Machine-learning estimates, not calculations

At the surrogate r2SCAN+rVV10 level, Pm-3m PrB6(111) on P-62m TaN(10-10) shows a work of separation of 3.3 J/m². According to surrogate r2SCAN+rVV10, MoP(101̄1) [P6̄m2] deposited on Ho(101̄0) [P6₃/mmc] has a work of separation of 3.6 J/m². At the surrogate r2SCAN+rVV10 level, Pmmn RuB2(001) on I4/mmm In(001) shows a work of separation of 2.6 J/m². According to surrogate r2SCAN+rVV10, P-3m1 Ge2As2Te5(0001) on Fm-3m MnS(100) has a work of separation of 0.4 J/m².